Estimates, from a fitted model

# ML-estimated volume per atom [Å³ per atom]; ML-estimated thermal conductivity κ [W m⁻¹ K⁻¹]; ML-estimated Debye temperature θ_D [K]; ML-estimated heat of formation [eV/atom]
Mg20K3Si14: 22 3.4 483 -0.19
Pd2LiSb (Fm-3m): 15.3 36 217 -0.63
BeB2F8: 12.6 3.2 296 -3.18
F5H8Br3InP: 15.4 0.79 170 -1.21
AsB2F6H8KTe2: 14.6 1.1 181 -1.34
Rh4Ru2Mg2Nd2O15: 11.0 3.9 444 -1.97
Ba3CuSb2O9: 14.2 2.4 348 -2.31
Co3Ba3Sb5F9: 19.3 5.1 234 -2.28
Rb3Sb5Se4O24F8: 15.8 1.6 257 -1.54
Al3GdSm4O12: 11.6 3.1 531 -3.75
Nb2As (P4/nmm): 16.9 11 368 -0.56
AlRbH2OF4: 12.2 1.4 351 -2.78
Li4AgOF9: 10.9 1.8 332 -2.03
AuCa2O: 20 22 255 -1.84
La3.95Nd0.05Mg5Ge6 (Cmc21): 24 2.0 330 -0.69
GdK3O8V2: 16.5 2.0 328 -2.72